Learned estimates of DFT results (not first-principles results)

When amorphous Si–Se (67 at.% Si and 33 at.% Se) is calculated with ML-r²SCAN+rVV10 (remark: a learned potential made the glass), the mass density is 3.16 g/cm3.
When amorphous Al–Sn–Se (36 at.% Al, 22 at.% Sn and 42 at.% Se) is calculated with ML-r²SCAN+rVV10 (remark: a learned potential made the glass), the mass density is 4.37 g/cm3.